Y10Sn3S3 (space group P-62m); ML-r²SCAN; transverse sound speed: 2.9 km/s